Every entry in this file is a machine-learned estimate of what the listed functional would return, not a calculated or measured result. Some random noise has been added.

For the Hf2Au/Si(110) interface with the Bi-on-Si substitution (remark: an idealized interface), we find the ML-estimated r2SCAN segregation energy (best interface site versus semiconductor bulk, negative values favour pile-up) to be -1.57 eV.
The table lists the ML-estimated r2SCAN impurity-modified work of separation for Ta(110)/N-ended Ta2N(11-21) (ε-Fe2N structure) with O at a coverage of 0.31 ML between film and substrate (remark: not checked against measurements) as 2.7 J/m2.
Based on ML-estimated HSE06, the neutral complex binding energy for F at a site normally held by Si next to Cu substituting for Ge in SiGe is estimated at 1.9 eV.
For the complex binding energy (sum of the two neutral formation energies minus that of the neutral pair) for Pt on the Sn sublattice with the Ru_i defect as its nearest neighbour in rutile SnO2, the ML-estimated HSE06 value is about 2.1 eV.
ML-estimated HSE06 | SrTiO3 with the Mn_i defect sitting right next to the O vacancy | pair binding strength (energy by which the neutral pair lies below its separate neutral constituents) | about 1.65 eV
[ML-estimated r2SCAN] The work of separation after relaxation for the CoAl(110)/TiSi2(001) (C54 structure) junction incorporating a sheet density of 1.1e15 N atoms per cm² (remark: not checked against measurements) is about 1.8 J/m².
Modelling the W_i defect at the Nb5Si3/SiGe(001) interface (remark: an idealized interface) with ML-estimated r2SCAN, one finds that the interface segregation energy (referenced to the dopant inside the semiconductor, negative if the best interface site attracts it) is about -2.78 eV.
For B-ended aluminium diboride-type ScB2(11-21) coated with Ru(0001), with 6.4e14 Si atoms per square centimetre at the boundary (remark: not checked against measurements), the impurity-modified work of separation at the ML-estimated r2SCAN level of theory is 3.1 J/m2.
As for an extra H atom between lattice sites trapped by the vacancy-centred P2V cluster in Si (Fd-3m), the interstitial detachment energy (cost of moving the added interstitial far from the cluster, all species neutral) with ML-estimated HSE06 comes out at about 2.09 eV.
The ML-estimated HSE06 pairwise binding energy for the first-neighbour pair formed by interstitial Na and Nb substituting for C in diamond (remark: all defects neutral) is 1.5 eV.
If you need the film-substrate work of separation (including relaxation, with the impurity remaining on the surface where it is more stable) for TaN-ended Ta2N(11-21) (ε-Fe2N structure) covered first with 11.8 B atoms per square nanometre and then with Sc(0001) (remark: not checked against measurements), ML-estimated r2SCAN gives 3.7 J/m².
Method: ML-estimated r2SCAN; property: minimum segregation energy (interface minus semiconductor interior, at the most favourable site); structure: Mg at a site normally held by Si at the Hf2Ga3/Si(110) interface (remark: an idealized interface); value: about -3.1 eV.
Checked the ML-estimated HSE06 neutral complex binding energy for interstitial Ag with the Si vacancy as its nearest neighbour in 4H-SiC and got 8.65 eV.
Question: For Pd(111)/wurtzite-type ZnO(11-20) with an amount of Zr equivalent to 2/3 ML between film and substrate (remark: this method failed a lab check: a work of adhesion's change between two substrates), what is the work of separation after relaxation in ML-estimated r2SCAN+rVV10? Answer: about 3.8 J/m².
For the segregation energy per atom (most stable interface position minus a position inside the semiconductor) of Be substituting for Si at the boundary between Si(001) and a film of Nb2Se (remark: an idealized interface), ML-estimated r2SCAN yields about -1.84 eV.
Result for the Ni_i defect and Zn at a site normally held by N on neighbouring sites in orthorhombic Si2N2O (remark: all defects neutral), ML-estimated HSE06 level, defect-pair binding energy: 4.8 eV.
In ML-estimated HSE06, the interstitial detachment energy (cost of moving the added interstitial far from the cluster, all species neutral) associated with Ag at an interstitial site added to the dopant-decorated vacancy Al3V in Ge is 3.4 eV.
The ML-estimated HSE06 result for the defect-pair binding energy of the Sb_Ge substitutional defect with the F interstitial as its nearest neighbour in SiGe, ordered as zinc blende (the real alloy is random) (remark: all defects neutral) is 1.44 eV.
